{"formula": "SnLa2O2Te3", "sg": "Pnma", "xc": "ML-DFT-r2SCAN", "high-frequency relative permittivity": 10}
{"formula": "MgPb4S5", "sg": "P-4n2", "xc": "ML-r2SCAN+rVV10", "remark": "without LO-TO splitting", "highest phonon wavenumber at q = 0 (without LO–TO splitting) [cm⁻¹]": 316}
{"formula": "monolayer Bi2Te3 on Nb(110)", "xc": "ML-r2SCAN+rVV10 with HSE06 band edges", "remark": "this method failed a lab check", "electron Schottky barrier [eV]": -0.6}
{"formula": "ZnCu2GeTe4", "sg": "I-4", "case": "neutral Te vacancy defect (Vac(Te)), Te-rich", "xc": "ML-DFT-r2SCAN", "defect formation energy [eV]": 2.1}
{"formula": "K2MgMo2O8·2H2O", "sg": "P-1", "xc": "ML-DFT-HSE06", "high-frequency relative permittivity": 2.6}
{"formula": "Si4C3P", "sg": "R-3m", "case": "(01-18) surface", "xc": "ML-RPBE", "adsorption energy of atomic nitrogen at the GGA-RPBE level [eV]": -0.1}
{"formula": "amorphous SiO2/HfO2 stack with an oxide layer whose cations are 75% technetium and 25% barium", "xc": "ML-DFT-r2SCAN", "remark": "a learned potential made the glass; this method failed a lab check; the HfO2 is largely crystalline", "threshold-voltage change (ΔVTH) [V]": -0.65}
{"formula": "TcInBa4O8", "sg": "Cmmm", "xc": "ML-DFT-r2SCAN", "average electron effective mass [mₑ]": 8}